Estimated by a model fitted to DFT

monoclinic HfO2, phosphorus–lithium complex (P_Hf–Li_i) by ML-predicted HSE06 → pairing energy (positive if bound) for P_Hf³⁻ + Li_i⁺ -> (P_Hf–Li_i)²⁻ 1.93 eV